Y<sub>2</sub>O<sub>3</sub>(2 0 -1) surface (C2/m) by ML-DFT-r2SCAN → ionization energy 6.5 eV
ZnTe(10-10) surface (P6<sub>3</sub>mc) by ML-r2SCAN+rVV10 → ionization energy 5.3 eV
Cs<sub>3</sub>LaTe<sub>3</sub>(1 1 1) surface (Pnma) by ML-r2SCAN+rVV10 → ionization energy 3.4 eV
SnS2 (P63mc), (10-12) surface by ML-DFT-r2SCAN → ionization energy 6.4 eV
LaYBr<sub>2</sub>Cl<sub>4</sub>(0001) surface (R32) by ML-DFT-r2SCAN → ionization energy 8.1 eV
PdSiSe3 (P4/m), (210) surface by ML-r2SCAN+rVV10 → ionization energy 5.8 eV
C<sub>9</sub>H<sub>9</sub>CrNO<sub>7</sub>(1 0 0) surface (Cc) by ML-r2SCAN+rVV10 → ionization energy 5.3 eV
Bi<sub>3</sub>BS<sub>6</sub>(3 1 0) surface (Cmc2<sub>1</sub>) by ML-DFT-r2SCAN → ionization energy 5.6 eV
La<sub>4</sub>Ta<sub>2</sub>O<sub>11</sub>(1 0 1) surface (P-1) by ML-DFT-r2SCAN → ionization energy 6.0 eV
NaPO<sub>3</sub>NH<sub>3</sub>(10-10) surface (P6<sub>3</sub>) by ML-DFT-r2SCAN → ionization energy 5.8 eV
MgMn<sub>2</sub>InSiMo<sub>2</sub>N<sub>7</sub>(10-11) surface (P6<sub>1</sub>) by ML-DFT-r2SCAN → ionization energy 3.9 eV
FrCsZnS<sub>2</sub>(2 0 -1) surface (P2<sub>1</sub>/c) by ML-DFT-r2SCAN → ionization energy 3.3 eV
Ba<sub>2</sub>LuWO<sub>6</sub>(0001) surface (R-3m) by ML-r2SCAN+U → ionization energy 2.5 eV
SrCu<sub>2</sub>TiO<sub>4</sub>(1 1 0) surface (I4/mcm) by ML-DFT-r2SCAN → ionization energy 4.4 eV
BeCdGe<sub>2</sub>P<sub>4</sub>(1 0 0) surface (I-4) by ML-DFT-r2SCAN → ionization energy 5.3 eV
Mg<sub>3</sub>Ca<sub>7</sub>F<sub>20</sub>(1 0 5) surface (P2/m) by ML-DFT-r2SCAN → ionization energy 8.3 eV